Surrogate-model predictions for known or invented materials.

Task: estimate the ML-r²SCAN+rVV10 result for a neutral In-site vacancy in In2AsN [R3m, rhombohedral].
Answer: net magnetic moment of the vacancy supercell relative to the pristine supercell 0.002 μB

Task: estimate the ML-r2SCAN result for a neutral N-site vacancy in PtNb3N6 [P2_1/m, monoclinic].
Answer: net magnetic moment of the vacancy supercell relative to the pristine supercell 0.004 μB

Q: What does ML-r²SCAN+rVV10 give for a neutral Te-site vacancy in Y6VCu3Ge4Te8 [P-3m1, trigonal]?
A: The net magnetic moment of the vacancy supercell relative to the pristine supercell is 0.007 μB.

Task: estimate the ML-PBEsol result for a neutral O vacancy in Na8SnO6 [R-3].
Answer: net magnetic moment of the vacancy supercell relative to the pristine supercell 0.000 μB

Q: What does ML-r2SCAN give for a neutral N-site vacancy in UMoN2 [Pnma, orthorhombic]?
A: The net magnetic moment of the vacancy supercell relative to the pristine supercell is 0.171 μB.

Q: What does ML-r2SCAN give for a neutral O-site vacancy in Ag21Cu3Si7BrO32 [R3, rhombohedral]?
A: The net magnetic moment of the vacancy supercell relative to the pristine supercell is -0.024 μB.

Q: What does ML-r2SCAN give for a neutral Ni-site vacancy in Ni2GaAlSe4 [I-4, tetragonal]?
A: The net magnetic moment of the vacancy supercell relative to the pristine supercell is 0.127 μB.

Task: estimate the ML-r2SCAN result for a neutral Mn-site vacancy in V3MnIr4 [Cmmm, orthorhombic].
Answer: net magnetic moment of the vacancy supercell relative to the pristine supercell 2.755 μB

Task: estimate the ML-r2SCAN result for a neutral S-site vacancy in Pb4Lu2S7 [R-3m, rhombohedral].
Answer: net magnetic moment of the vacancy supercell relative to the pristine supercell 0.000 μB

Task: estimate the ML-r2SCAN result for a neutral Y-site vacancy in yttrium sesquioxide (Y2O3) [Ia-3, cubic].
Answer: net magnetic moment of the vacancy supercell relative to the pristine supercell 0.967 μB

Q: What does ML-r2SCAN give for a neutral O-site vacancy in InO2 [Pnma, orthorhombic]?
A: The net magnetic moment of the vacancy supercell relative to the pristine supercell is -0.028 μB.

Q: What does ML-r2SCAN give for a neutral O-site vacancy in GaLa3O6 [Cmc2_1, orthorhombic]?
A: The net magnetic moment of the vacancy supercell relative to the pristine supercell is 0.001 μB.

Q: What does ML-r²SCAN+U give for a neutral O-site vacancy in NdPuSbO6 [P312, trigonal] (remark: 4f moments left out)?
A: The net magnetic moment of the vacancy supercell relative to the pristine supercell is -0.041 μB.

Task: estimate the ML-r2SCAN result for a neutral N-site vacancy in NiTi2N2 [I4/mmm, tetragonal].
Answer: net magnetic moment of the vacancy supercell relative to the pristine supercell 0.000 μB

Task: estimate the ML-r2SCAN result for a neutral Be-site vacancy in BeLuN2 [I4_1/amd, tetragonal].
Answer: net magnetic moment of the vacancy supercell relative to the pristine supercell 0.009 μB

Q: What does ML-r²SCAN+rVV10 give for a neutral Zn-site vacancy in Cu2ZnCaTe3Se [Cm, monoclinic]?
A: The net magnetic moment of the vacancy supercell relative to the pristine supercell is -0.001 μB.

Q: What does ML-r2SCAN give for a neutral N vacancy in MgZn2Al2N4 [P-3m1]?
A: The net magnetic moment of the vacancy supercell relative to the pristine supercell is 0.178 μB.

Q: What does ML-r²SCAN+rVV10 give for a neutral Ge-site vacancy in germanium(II) selenide (GeSe) [P6_3/mmc, hexagonal]?
A: The net magnetic moment of the vacancy supercell relative to the pristine supercell is 0.001 μB.

Q: What does ML-r²SCAN+U give for a neutral O-site vacancy in Na3Ni4SbO8 [C2/m, monoclinic]?
A: The net magnetic moment of the vacancy supercell relative to the pristine supercell is 0.003 μB.

Task: estimate the ML-r2SCAN result for a neutral O vacancy in CaTiO3 [Pm-3m].
Answer: net magnetic moment of the vacancy supercell relative to the pristine supercell 0.011 μB

Task: estimate the ML-r²SCAN+rVV10 result for a neutral Ba-site vacancy in BaSrSn [Pnma, orthorhombic].
Answer: net magnetic moment of the vacancy supercell relative to the pristine supercell 0.001 μB

Task: estimate the ML-r2SCAN result for a neutral Se vacancy in Cs4VSe4 [P-421c].
Answer: net magnetic moment of the vacancy supercell relative to the pristine supercell 1.444 μB

Task: estimate the ML-r²SCAN+rVV10 result for a neutral Se vacancy in Sr3ZrSe5 [Cmcm].
Answer: net magnetic moment of the vacancy supercell relative to the pristine supercell 0.009 μB

Task: estimate the ML-r²SCAN+rVV10 result for a neutral Se-site vacancy in Rb2Bi8Se13 [C2/m, monoclinic].
Answer: net magnetic moment of the vacancy supercell relative to the pristine supercell 0.000 μB

Q: What does ML-PBEsol give for a neutral N-site vacancy in Eu4Ti13N21 [C2/m, monoclinic]?
A: The net magnetic moment of the vacancy supercell relative to the pristine supercell is 1.757 μB.

Q: What does ML-r2SCAN give for a neutral O-site vacancy in SrHf6O [P-1, triclinic]?
A: The net magnetic moment of the vacancy supercell relative to the pristine supercell is 0.002 μB.

Task: estimate the ML-r²SCAN+U result for a neutral S-site vacancy in Na2BaMnV2S8 [P-3, trigonal].
Answer: net magnetic moment of the vacancy supercell relative to the pristine supercell 1.454 μB

Task: estimate the ML-r²SCAN+rVV10 result for a neutral Sb-site vacancy in Ge3SbTe6 [P2_1/m, monoclinic].
Answer: net magnetic moment of the vacancy supercell relative to the pristine supercell 0.001 μB

Q: What does ML-r²SCAN+rVV10 give for a neutral O-site vacancy in Y2CoGaO6 [R-3, rhombohedral]?
A: The net magnetic moment of the vacancy supercell relative to the pristine supercell is 0.001 μB.

Q: What does ML-r2SCAN give for a neutral Cu-site vacancy in NiCuSn [P4_2/mmc, tetragonal]?
A: The net magnetic moment of the vacancy supercell relative to the pristine supercell is -0.001 μB.

Q: What does ML-r2SCAN give for a neutral Ca-site vacancy in Ca4InGe7 [Pmm2, orthorhombic]?
A: The net magnetic moment of the vacancy supercell relative to the pristine supercell is 0.001 μB.

Q: What does ML-r2SCAN give for a neutral N vacancy in Ti4CN3 [Pm-3m]?
A: The net magnetic moment of the vacancy supercell relative to the pristine supercell is -0.001 μB.